Surrogate-model predictions

Pm-3m NbRh3(111) on C2/m NbSb2(10-1) was studied in ML-r2SCAN+rVV10, where its work of separation equals 2.66 J m-2.
SrF₂(111) [Fm-3m] with a CaSb₂O₆(10-11) [P-31m] overlayer was studied in ML-r2SCAN+rVV10, where its work of separation equals 1 J m-2.
Within ML-r2SCAN+rVV10, TaN(10-10) [P-62m] with a HfSi(210) [Pnma] overlayer is found to have a work of separation of 3.43 J m-2.
Within ML-r2SCAN+rVV10, FeSi(110) [P2₁3] with a LuS(100) [Fm-3m] overlayer (remark: this method failed a lab check: work of separation) is found to have a work of separation of 2.33 J m-2.
Pnma PdSi(011) on P63/mmc NbSe2(0001) was studied in ML-r2SCAN+rVV10, where its work of separation equals 1.04 J m-2.
Within ML-r2SCAN+rVV10, Pm-3m LaCd(100) on Fm-3m Cu(100) is found to have a work of separation of 2.44 J m-2.
Na(110) on NaCl(110) (rock salt structure) was studied in ML-r2SCAN+rVV10 (remark: this method failed a lab check: a work of adhesion's change between two substrates), where its work of separation equals 0.33 J m-2.
Zr₃GeO₈(101) [I-42m] with a TaS₂(0001) [P6₃/mmc] overlayer was studied in ML-r2SCAN+rVV10 (remark: this method failed a lab check: work of separation), where its work of separation equals 0.51 J m-2.
Within ML-r2SCAN+rVV10, I-42d MgGeAs2(001) on F-43m ZnTe(110) is found to have a work of separation of 0.72 J m-2.
KSmS₂(0001) [R-3m] with a SrF₂(111) [Fm-3m] overlayer was studied in ML-r2SCAN+rVV10, where its work of separation equals 0.22 J m-2.
PtTe(0001) [R-3m] with a ZrB₂(10-11) [P6/mmm] overlayer was studied in ML-r2SCAN+rVV10, where its work of separation equals 1.34 J m-2.
Within ML-r2SCAN+rVV10, BN(110) [F-43m] with a RbLaS₂(10-14) [R-3m] overlayer is found to have a work of separation of 0.39 J m-2.
Cr₂O₃(0001) [R-3c] with a VH₂(111) [Fm-3m] overlayer was studied in ML-r2SCAN+rVV10 (remark: this method failed a lab check: work of separation), where its work of separation equals 1.89 J m-2.
Ni₃Sn₄(20-1) [C2/m] with a FeNi₃(110) [Pm-3m] overlayer was studied in ML-r2SCAN+rVV10, where its work of separation equals 3.25 J m-2.
Mn₂Au(103) [I4/mmm] with a Co(111) [Fm-3m] overlayer was studied in ML-r2SCAN+rVV10, where its work of separation equals 3.72 J m-2.
Within ML-r2SCAN+rVV10, PtS(101) [P4₂/mmc] with a MgPd(100) [Pm-3m] overlayer (remark: this method failed a lab check: work of separation) is found to have a work of separation of 2.26 J m-2.
Na(110) deposited on CaTiO₃(100) was studied in ML-r2SCAN+rVV10 (remark: this method failed a lab check: a work of adhesion's change between two substrates), where its work of separation equals 0.76 J m-2.
Within ML-r2SCAN+rVV10, Pnma NiSi(001) on Pm-3n Mo3Ga(110) is found to have a work of separation of 5.22 J m-2.
Within ML-r2SCAN+rVV10, Pbcn BiVO4(010) on Fm-3m NaF(100) is found to have a work of separation of 0.34 J m-2.
Within ML-r2SCAN+rVV10, Fm-3m Pt(111) on Pm-3m KZnF3(100) (remark: this method failed a lab check: work of separation) is found to have a work of separation of 0.91 J m-2.
Al₃Sc(111) deposited on SrVO₃(110) was studied in ML-r2SCAN+rVV10 (remark: this method has passed no lab check, and failed one on pairs that react), where its work of separation equals 1.64 J m-2.
CuGaSe₂(101) [I-42d] with a TiTc(110) [Pm-3m] overlayer was studied in ML-r2SCAN+rVV10 (remark: this method failed a lab check: work of separation), where its work of separation equals 2.23 J m-2.
Within ML-r2SCAN+rVV10, Pt(111) [Fm-3m] with a Pr(0001) [P6₃/mmc] overlayer is found to have a work of separation of 4.51 J m-2.
Cmcm YSi(001) on Fm-3m TaN(100) was studied in ML-r2SCAN+rVV10, where its work of separation equals 1.68 J m-2.